Properties predicted by machine learning for real and hypothetical materials

ML-DFT (r2SCAN) predicts that ZnCrSnN4 (space group P1) has an effective mass of holes of 1.6 m_0. ML-DFT (r2SCAN) gives a ScCu2Ga contact to InAlAs2(110) a specific interfacial energy of 0.1 J m-2. ML-hybrid DFT (HSE06) predicts that a selenium-on-mercury antisite defect (Se_Hg) in Hg1 Mg2 Se3 (space group Cc) (remark: further charges may be stable) has a (1+/0) charge transition level above the VBM of 0.7 eV. ML-hybrid DFT (HSE06) gives amorphous Si14S12Te74 (remark: a learned potential made the glass) a predicted Eg (without band tails) of 1.5 eV. ML-r2SCAN+rVV10 with HSE06 band edges predicts that P21/m Pt6Si5(001) on P61 In2Se3(10-10) (remark: this method failed a lab check) has a barrier height ΦBn of 0.6 eV. ML-DFT (r2SCAN) predicts that Hf2Au on 3C-SiC(001) has a specific interfacial energy of 1.4 J m-2. ML-DFT (r2SCAN) predicts that a dilute Cu solute in In (space group Fm-3m) has a solution energy referenced to the solute's elemental chemical potential of 0.7 eV. ML-DFT (r2SCAN) predicts that non-crystalline InGeZnSnOx (In:Ge:Zn:Sn = 43:24:21:12) (remark: a learned potential made the glass) has a DC dielectric constant of 14. ML-r2SCAN+rVV10 gives Rb1 Sb1 Sn1 Te4 (space group P4/nbm) (temperature: 300) a mean κ_lat at room temperature with no phonon–isotope scattering (r2SCAN phonon BTE) of 0.5 W/(m·K). ML-DFT (r2SCAN) predicts that C1 Se2 Zr2 (space group P-3m1) has a formation energy per atom of -1.3 eV per atom. ML-r2SCAN+rVV10 gives Y2BiO2(001) (I4/mmm) grown on CaZn2As2(0001) (P-3m1) (remark: this method failed a lab check) a work of separation W_sep of 1.8 J m-2. ML-DFT (r2SCAN) gives a Hf2Ga3 contact to AlGaSb2(110) a specific interfacial energy of 1.0 J m-2. ML-r2SCAN+rVV10 predicts that Sb(0001) in contact with Pd-ended PdCoO2(0001) (remark: this method failed a lab check) has a work of separation W_sep of 2.7 J m-2. ML-DFT (r2SCAN) predicts that C4 N2 Ni1 Sn3 Ti2 (space group P-42m) has a formation energy per atom of -0.2 eV per atom. ML-r2SCAN with HSE06 band edges gives a V3Pt contact to AlGaAs2(110) (remark: this method failed a lab check) a barrier height ΦBn of 0.8 eV. ML-DFT (r2SCAN) predicts that a (0 0 1)-oriented surface of F4 Fe1 Mg1 (space group P21/c) has an ionization potential (IP) of 4.4 eV.